Properties predicted by machine learning.

crystal	space group	case	functional	remark	result
tetragonal Y2Hf3Te2	No. 139	-	ML-r2SCAN+rVV10	-	width of the largest phonon bandgap 3 cm⁻¹
orthorhombic VRu6Ga5	No. 71	-	ML-r²SCAN	-	reflectance R(λ_dip) 47 %
tetragonal Ra2CeO4	No. 139	at 300 K	ML-r²SCAN	-	median phonon mean free path for heat conduction 10 nm
rhombohedral Mg4AuGa	No. 166	-	ML-r²SCAN	-	absorptance averaged over the solar spectrum in the opaque limit 29 %
α-Ta(111) contact to β-BiF3(010)	-	-	ML-r2SCAN+rVV10 with HSE06 band edges	this method failed a lab check	Schottky barrier to the valence band 4.4 eV
triclinic Zr3Ge2AsHF22	No. 2	-	ML-r2SCAN+rVV10	-	predicted band gap in the presence of spin-orbit coupling 5.4 eV
orthorhombic Ca4IrPd3	No. 25	-	ML-r²SCAN	-	ρ·λ 27 ×10⁻¹⁶ Ω m²
triclinic Mn6TiO12	No. 2	-	ML-r²SCAN	-	energy of formation including the spin-orbit interaction -2.1 eV/atom
silicon/In0.1875Al0.625Ga0.1875P (substrate: GaAs(001))	-	-	ML-HSE06 with spin–orbit coupling	-	predicted energy gap of the first layer 0.7 eV
monoclinic ZrSnPd3Rh	No. 3	-	ML-r²SCAN	-	absorptive part of the interband relative permittivity at 0.5 eV 41
monoclinic ScSbO4	No. 14	-	ML-r²SCAN	-	F_vib(50 K) 73 meV/atom
trigonal CaNi2Al3	No. 162	-	ML-r²SCAN	-	N(E_F) 0.42 per eV per atom